{"formula": "MgTi2In4", "sg": "I4/mmm", "xc": "ML-DFT (r2SCAN)", "lowest plasmon energy ħω_pl [eV]": 12.9}
{"formula": "ScFe4Pt12", "sg": "Im-3", "xc": "ML-DFT (r2SCAN)", "lowest plasmon energy ħω_pl [eV]": 21.1}
{"formula": "ThRu4P12", "sg": "P-3m1", "xc": "ML-DFT (r2SCAN)", "lowest plasmon energy ħω_pl [eV]": 20.8}
{"formula": "Ca6TiS5", "sg": "C2/m", "xc": "ML-DFT (r2SCAN)", "lowest plasmon energy ħω_pl [eV]": 7.2}
{"formula": "ScMgZrAg", "sg": "P-62m", "xc": "ML-DFT (r2SCAN)", "lowest plasmon energy ħω_pl [eV]": 12.2}
{"formula": "VCoRhGa", "sg": "F-43m", "xc": "ML-DFT (r2SCAN)", "lowest plasmon energy ħω_pl [eV]": 16.4}
{"formula": "ordered Ba0.75Sr0.25La4Ge5", "sg": "P-3m1", "xc": "ML-DFT (r2SCAN)", "lowest plasmon energy ħω_pl [eV]": 12.6}
{"formula": "CaMnIn", "sg": "P-62m", "xc": "ML-DFT (r2SCAN)", "lowest plasmon energy ħω_pl [eV]": 11.7}
{"formula": "Ca3Cu2Ag4Bi9", "sg": "P21", "xc": "ML-DFT (r2SCAN)", "lowest plasmon energy ħω_pl [eV]": 12.2}
{"formula": "La19In6Ni2TeIr3", "sg": "C2", "xc": "ML-r²SCAN+rVV10", "lowest plasmon energy ħω_pl [eV]": 11.3}
{"formula": "PaTe", "sg": "P4/nmm", "xc": "ML-r²SCAN+rVV10", "lowest plasmon energy ħω_pl [eV]": 15.9}
{"formula": "U3ZnGa3", "sg": "C2/m", "xc": "ML-DFT (r2SCAN)", "lowest plasmon energy ħω_pl [eV]": 14.3}